- Ti$_2$RuO$_6$ (2 1 0) (Pmma): ML-RPBE adsorption energy of Cl by RPBE 0.06 eV
- CaBe$_2$As$_2$ (0 0 1) (I4/mmm): ML-r²SCAN adsorption energy of H2O by r2SCAN -0.86 eV
- Mg2PtCu (P4/mmm), (111) surface: an ML model of the study of adsorption in HSE06+D4 (starting from r2SCAN's structures) adsorption energy of OH by HSE06+D4 -1.18 eV
- indium arsenide (1 1 0) (F$\bar{4}$3m): ML-r²SCAN adsorption energy of COOH by r2SCAN -0.06 eV
- TiGe2 (Cmcm), (151) surface: ML-RPBE adsorption energy of H by RPBE 0.09 eV
- PdInSb (0 0 1) (C2/m): an ML model of the study of adsorption in HSE06 (starting from r2SCAN's structures) adsorption energy of CO by HSE06 -0.20 eV
- La$_{17}$Te$_{24}$ (0 0 1) (P1): ML-RPBE adsorption energy of Cl by RPBE -2.10 eV
- V3O2N2 (Cmmm), (061) surface: ML-RPBE adsorption energy of H by RPBE -0.19 eV
- Tl3YSc2Se6 (C2/m), (40-1) surface: an ML model of the study of adsorption in HSE06 (starting from r2SCAN's structures) adsorption energy of CO by HSE06 -0.43 eV
- HfSnCN (10$\bar{1}$4) (R3m): ML-r²SCAN adsorption energy of O by r2SCAN -0.29 eV
- CuIn3Si2 (P-3m1), (11-21) surface: an ML model of the study of adsorption in HSE06 (starting from r2SCAN's structures) adsorption energy of OH by HSE06 -0.47 eV
- BiGaTe3 (P-31m), (0001) surface: ML-RPBE adsorption energy of S by RPBE 1.12 eV
- CaFeRuP$_2$ (0 0 1) (I$\bar{4}$m2): an ML model of the study of adsorption in HSE06+D4 (starting from r2SCAN's structures) adsorption energy of CO by HSE06+D4 -1.10 eV
- Fe$_8$Al$_3$ (01$\bar{1}$8) (R$\bar{3}$m): ML-RPBE adsorption energy of H by RPBE -0.63 eV
- ScNbB4 (Immm), (010) surface: ML-RPBE adsorption energy of C by RPBE 1.09 eV
- BaTeMo2H6Pd8 (P4/mmm), (110) surface: an ML model of the study of adsorption in HSE06 (starting from r2SCAN's structures) adsorption energy of S by HSE06 -1.82 eV
- tetragonal Co2TmN2 (#139), (301) slab: ML-RPBE adsorption energy of S by RPBE -1.48 eV
- tungsten disilicide (1 0 1) (Pnnm): ML-RPBE adsorption energy of Cl by RPBE -0.97 eV
- Sc$_3$GaC (1 3 0) (Cmcm): an ML model of the study of adsorption in HSE06+D4 (starting from r2SCAN's structures) adsorption energy of Cl by HSE06+D4 -3.22 eV
- NbB$_2$Ni$_9$ (1 1 3) (P4/mmm): ML-r²SCAN adsorption energy of F by r2SCAN -1.55 eV
- TaAlGe2 (P4/nmm), (103) surface: an ML model of the study of adsorption in HSE06+D4 (starting from r2SCAN's structures) adsorption energy of H by HSE06+D4 -0.46 eV
- LiNd(SO$_4$)$_2$ (0 1 1) (P$\bar{1}$): ML-RPBE adsorption energy of H by RPBE 1.56 eV
- SiTi$_3$N$_4$ (1 0 0) (I4/mmm): ML-r²SCAN adsorption energy of S by r2SCAN -1.55 eV
- BaNi$_2$Ge$_2$ (0 0 1) (I4/mmm): ML-RPBE adsorption energy of Cl by RPBE -2.31 eV